Q: What does ML-HSE06 give for monoclinic niobium molybdenum oxide (NbMo3O11) in P21/c, #14?
A: The predicted electronic band gap is 0.09 eV.

Q: What does ML-r2SCAN and r2SCAN+rVV10 give for orthorhombic SrSc2Si4SeS7 in Pnma, #62?
A: The ε(0) is 14.4.

Task: estimate the ML-r2SCAN with HSE06 band edges result for a Cu2Sb/Si(111) Schottky junction (remark: this method failed a lab check).
Answer: ΦBn 0.56 eV

Q: What does ML-r2SCAN+U give for monoclinic CrMoAs4O12 in C2/c, #15 (remark: without LO-TO splitting)?
A: The highest-frequency Γ mode without LO–TO splitting is 963 cm-1.

Task: estimate the ML-DD-r2SCANH with spin-orbit coupling result for trigonal manganese gallium sulfide (Mn2Ga2S5) in P-3m1, #164.
Answer: predicted electronic band gap 1.78 eV

Q: What does ML-r2SCAN give for the (010) surface of Mg(BF4)F in C2/c (from the bulk band edges)?
A: The ionization potential (IP) is 10.19 eV.

Q: What does ML-r2SCAN give for a dilute Sb solute in Ru in P63/mmc?
A: The solution enthalpy referenced to the pure solute element is 1.01 eV.

Q: What does ML-r2SCAN give for tetragonal Mg3Zr2Ta15Tl8Rh12 in I4/mmm, #139?
A: The electrical resistivity at 300 K is 55 μΩ·cm.